Learned estimates of DFT results for materials that may not exist (not calculations)

We ran ML-r2SCAN meta-GGA on DyMg (space group Cmcm) and found that its Im ε_inter at ħω = 2 eV is 17.3.
We ran ML-r²SCAN+rVV10 on SrCa₃Se₄ (space group R-3m) and found that its modulus of elasticity is 87 GPa.
We ran ML-r2SCAN meta-GGA on CuPd₄S₈ (space group F-43m) and found that its optical reflectivity R at 650 nm is 50.1 %.
When SrCoCr (space group P4/nmm) is calculated with ML-r²SCAN+rVV10, the stiffness matrix element C44 is 13.8 GPa.
When InSn₂Bi (space group R-3m) is calculated with ML-r²SCAN+rVV10, the cohesive energy is 2.97 eV per atom.
We ran ML-r2SCAN meta-GGA on VRuAuZn (space group F-43m) and found that its cohesive energy is 4.07 eV per atom.
When Rb₂CuUS₄ (space group Fddd) is calculated with ML-r²SCAN+rVV10, the Debye temp. (from avg. phonon frequency) is 302 K.
When Zr₁₀C₈SN (space group I-42m) is calculated with ML-r2SCAN meta-GGA, the stiffness matrix element C33 is 429 GPa.
We ran ML-r2SCAN meta-GGA on Sc₃Ni₂Si (space group P4/mmm) and found that its minimum plasma energy ħω_p is 3.65 eV.
When SrZr2Si3 (space group P4/mmm) is calculated with ML-r2SCAN meta-GGA, the minimum plasma energy ħω_p is 2.07 eV.
When RuPd₃Ge₂ (space group Pmc2₁) is calculated with ML-r2SCAN meta-GGA, the magnitude of the spin polarisation P at the Fermi energy is 0.9 %.
When Pr on Sr's site in Sr2In2O5 (space group C2/m) (in the growth that favours it most) is calculated with ML-r²SCAN with HSE06 band edges (remark: further charges may be stable), the formation energy E_f of the defect with charge +1 for a Fermi level at the top of the valence band is -2.34 eV.
When LiCuHg₃Mo₁₈ (space group Pm-3m) is calculated with ML-r2SCAN meta-GGA, the optical reflectivity R at 633 nm is 61.5 %.
When Na₃AmCl₆ (space group R3) is calculated with ML-r²SCAN+rVV10, the mh (∥ ab) is 18.7 m₀.
When Sc2Ag3Ni (space group R-3m) is calculated with ML-r2SCAN meta-GGA, the Drude plasma energy (maximum over directions) is 4.80 eV.
We ran ML-r2SCAN meta-GGA on Sr₂NbFeCu₂Al₃ (space group Amm2) and found that its stiffness matrix element C44 is 37.6 GPa.